Source of all values: a machine-learned model estimating the named method's output, not calculations or measurements. Some random noise has been added.

The surrogate r2SCAN value of the minimum segregation energy (interface minus semiconductor interior, at the most favourable site) for Al on a host lattice site in the interfacial region of Sb/Si(111) (remark: an idealized interface) is -0.9 eV.
Note that the surrogate HSE06 binding energy (cost of moving the two defects far apart, all species neutral) for Ru substituting for Ge and an interstitial Ta atom on neighbouring sites in SiGe, ordered as zinc blende (the real alloy is random) is 2.1 eV.
For the relaxed work of adhesion of Mg(0001)/TiB(210) (FeB structure) with B at a coverage of 0.44 ML between film and substrate (remark: not checked against measurements), surrogate r2SCAN yields 2.3 J/m2.
Modelling the 1NN complex of the S interstitial with a single O interstitial in zircon, ZrSiO4 with surrogate HSE06, one finds that the neutral-pair binding energy (positive when the pair is more stable than its separate neutral parts) is about 1.52 eV.
The surrogate r2SCAN number for the segregation energy (final minus initial energy as the dopant leaves the semiconductor interior for the best interface site) of the ZrSi/Ge(001) heterointerface hosting one Cr atom in an interstitial position (remark: an idealized interface) is -2.3 eV.
